Au₂PbF₈ in #97 | ML-hybrid DFT (HSE06) | electronic contribution to the dielectric constant 2.8
PdGeXe4F14 in P-1 | ML-DFT (r2SCAN) | electronic part of the relative permittivity at the r²SCAN level 2.7